Estimates for ideal, clean interfaces

Compound  Functional  Remark  Work of separation per unit area [J m⁻²]
cubic ScNiBi(110) with a rhombohedral NiTiO3(0001) overlayer  ML-r2SCAN+rVV10  -  1.71
orthorhombic BaB2Se6(001) with a L12 CuAu3(110) overlayer  ML-r2SCAN+rVV10  this method failed a lab check: work of separation  0.88